Q: What does ML-HSE give for AgMg$_4$InF$_{12}$ (Cmm2, No. 35)?
A: The predicted band gap E$_g$ is 3.95 eV.

Task: estimate the ML-HSE result for KSn$_2$Mo$_3$HO$_9$ (P$\bar{1}$, No. 2).
Answer: predicted band gap E$_g$ 1.88 eV

Task: estimate the ML-evGW0 result for WAs$_2$Te$_2$O$_{10}$ (C2/c, No. 15).
Answer: predicted band gap E$_g$ 4.94 eV

Q: What does ML-HSE give for Na$_3$PbCl$_6$ (R$\bar{3}$, No. 148)?
A: The predicted band gap E$_g$ is 1.12 eV.

Task: estimate the ML-HSE result for GaF3 (Cmcm).
Answer: predicted band gap E$_g$ 7.83 eV

Task: estimate the ML-HSE result for TaNb3N5 (Cm).
Answer: predicted band gap E$_g$ 0.00 eV

Q: What does ML-HSE give for La4H8C12S8Cl2F (C2/c)?
A: The predicted band gap E$_g$ is 0.89 eV.

Task: estimate the ML-GW (G0W0 from r2SCAN) result for Cs4Ba3As2S2 (Cccm).
Answer: predicted band gap E$_g$ 1.86 eV

Q: What does ML-HSE give for Sc2MoO6 (P212121)?
A: The predicted band gap E$_g$ is 4.01 eV.

Task: estimate the ML-HSE result for Be$_3$PN (Pm$\bar{3}$m, No. 221).
Answer: predicted band gap E$_g$ 1.47 eV

Q: What does ML-G0W0 with spin-orbit coupling give for ordered Ba₀.₅Ca₀.₅O (R3̄m)?
A: The predicted band gap E$_g$ is 4.38 eV.

Task: estimate the ML-GW (G0W0 from r2SCAN) result for Ac3NbVS2N5 (Pmma).
Answer: predicted band gap E$_g$ 1.61 eV